Approximate values: calculated results with some random noise added.

Approximate HSE06 migration energy (E_m) for three-dimensional transport for Zr migration by the interstitial mechanism in SiGe (F-43m, ordered zinc-blende, charge +1, unpaired electrons: 3) (remark: If the spin changes on the way, to 1 unpaired electrons, the barrier in r2SCAN could be as low as 1.99 eV; If the spin changes on the way, to 1 unpaired electrons, the barrier in HSE06 could be as low as 2.05 eV): about 2.43 eV.
Evaluating the migration energy (E_m) for three-dimensional transport for N migration by the vacancy mechanism in SiC (F-43m, 3C, on C's site, paired with a vacancy of C, charge +2, unpaired electrons: 1) with approximate HSE06 gives 4.3 eV.
The migration energy (E_m) for three-dimensional transport that approximate HSE06 assigns to Inᵢ migration in ZnTe (F4̄3m, zinc-blende, charge state +1) (remark: The lowest form's or the saddle's largest moves, in the smaller cell and then in HSE06, add up to over 0.8 Å, so HSE06's value is less sure) is 0.3 eV.
Applied to Inᵢ migration in LaAlO₃ (R3̄c, rhombohedral, charge state +3) (remark: The lowest form distorts the whole of the smaller supercell, so paths through it had only the larger one's lighter search), approximate HSE06 gives the migration energy (E_m) for three-dimensional transport as 1.25 eV.
For reference, the approximate HSE06 migration energy (E_m) for three-dimensional transport for Ge migration by the interstitial mechanism in In2O3 (Ia-3, bixbyite, charge +4) (remark: r2SCAN's barrier changed by -0.67 eV from the smaller supercell to the larger, so it may not be converged in the cell's size) is 0.9 eV.
The approximate r2SCAN prediction for the migration energy (E_m) for three-dimensional transport of Zrᵢ migration in LaAlO₃ (R3̄c, rhombohedral, charge state +4) (remark: In r2SCAN a form with the displaced host atom further from the guest, or the host further rearranged, lies up to 0.5 eV below the lowest compact form) is about 2.5 eV.
Density functional theory with approximate HSE06 puts the migration barrier E_m in the [0 0 1] direction for Hᵢ migration in Si₃N₄ (P6₃/m, β-phase, charge state +1) at about 1.37 eV.
Density functional theory with approximate r2SCAN puts the migration energy (E_m) for three-dimensional transport for Zrᵢ migration in BN (F4̄3m, zinc-blende, charge state +4) (remark: In r2SCAN a form with the displaced host atom further from the guest, or the host further rearranged, lies up to 0.6 eV below the lowest compact form) at about 3.9 eV.
For reference, the approximate r2SCAN 2D migration barrier in the (0 0 1) plane for diffusion of the Y_{La}-v_{La} complex in La₂O₃ (P3̄m1, hexagonal, charge state -3) is 2.18 eV.
Question: For diffusion of the Mg_{Hf}-v_{Hf} complex in HfO₂ (P2₁/c, monoclinic, charge state -6) (remark: The guest and the vacancy have formal charges of one sign, so they may repel, and be kept together only by the definition), what is the migration barrier E_m in the [0 0 1] direction in approximate r2SCAN? Answer: 2.18 eV.
Density functional theory with approximate r2SCAN puts the migration energy (E_m) for three-dimensional transport for diffusion of the Zr_{Co}-v_{Co} complex in CoSi₂ (Fm3̄m, fluorite-type) at about 2.54 eV.
According to approximate HSE06, the 2D migration barrier in the (0 0 1) plane for As migration by the interstitial mechanism in GaN (P63mc, wurtzite, charge +3) equals about 1.18 eV.
Method: approximate HSE06; property: migration barrier E_m in the [0 1 0] direction; structure: As migration by the interstitial mechanism in GeO2 (P3121, α-quartz, charge +3); value: 1.6 eV.
When Auᵢ migration in Y₂O₃ (Ia3̄, bixbyite, charge state +1) is treated with approximate HSE06, the migration energy (E_m) for three-dimensional transport is about 0.78 eV.
Approximate r2SCAN predicts the migration energy (E_m) for three-dimensional transport for diffusion of the W_{Ni}-v_{Ni} complex in Ni (Fm3̄m, fcc) to be 1.9 eV.
